Neural-network predictions:

compound	symmetry	method	bulk modulus [GPa]
GaZr2MoN2	P31m	ML-DFT (r2SCAN)	200
La4Y2Zn18Ga3	F222	ML-DFT (r2SCAN)	77
monoclinic NaCd6Hg16Ir2Se17S10	Pm, #6	ML-r²SCAN+rVV10	50.1
rhombohedral TaGaSi	R-3m, #166	ML-DFT (r2SCAN)	147
monoclinic La2K(O2)3	C2/m, #12	ML-DFT (r2SCAN)	68
monoclinic Cu2MnSnSeS3	C2/c, #15	ML-DFT (r2SCAN)	68
hexagonal Sr3GaN3	P63/m, #176	ML-DFT (r2SCAN)	68
tetragonal Hf3VCo4	P4/mmm, #123	ML-DFT (r2SCAN)	162
PbNb12Te16	F-43m	ML-r²SCAN+rVV10	79
monoclinic C11H11FO2	P21, #4	ML-r²SCAN+rVV10	12.2
trigonal MnCoPtGe	P3m1, #156	ML-DFT (r2SCAN)	165
cubic Ca2Th2C3	I213, #199	ML-DFT (r2SCAN)	68
monoclinic LaScMo2O6	P21, #4	ML-r²SCAN+U	176
tetragonal Ba3Sr3Zn3InCu3	P4/mmm, #123	ML-r²SCAN+rVV10	27.1
La3CoIn3Ge2	P-62m	ML-DFT (r2SCAN)	68
monoclinic Sr8Ca7CrO16	Cm, #8	ML-DFT (r2SCAN)	101